Predictions of a model fitted to DFT

Formula, Functional, Interfacial energy [J/m²]
divanadium carbide on top of F-terminated diamond(110), ML-r2SCAN meta-GGA, -2.22
yttrium on top of 3C-SiC(100), ML-r2SCAN meta-GGA, 0.75
ScGa on top of cadmium telluride (110), ML-r2SCAN meta-GGA, -0.14
lanthanum monosilicide on top of zinc oxide (101̄0), ML-r2SCAN meta-GGA, -3.17
WIr₃ on top of cadmium sulfide (0001̄), ML-r2SCAN meta-GGA, 1.52
TiNi₂Ga on top of Cd₂SeTe(001), ML-r2SCAN meta-GGA, 0.53
dinickel boride on top of InGaP₂(001), ML-r2SCAN meta-GGA, 0.96
PtSn on GaN(10-10), ML-r2SCAN meta-GGA, 1.69
palladium monosilicide on top of 4H-SiC(0001̄), ML-r2SCAN meta-GGA, 1.63
RhBi on GaN(0001), ML-r2SCAN meta-GGA, 1.64
hafnium digermanide on top of InGaP₂(110), ML-r2SCAN meta-GGA, 0.38
triiron silicide on top of 6H-SiC(0001̄), ML-r2SCAN meta-GGA, 2.87
Ta₂Co on top of H-terminated diamond(111), ML-r2SCAN meta-GGA, 1.74
TiB2 on Ga2AsSb(001), ML-r2SCAN meta-GGA, 2.28
LaCu₂ on top of InGaAs₂(001), ML-r2SCAN meta-GGA, -1.44
CaAu5 on ZnO(0001), ML-r2SCAN meta-GGA, -0.40